Within ML-r²SCAN with HSE06 band edges, O vacancy in Cs2(OH)Br in P21/m (in the growth that favours it most) (remark: further charges may be stable) is found to have an energy of defect formation with the Fermi level at the gap centre of 0.76 eV.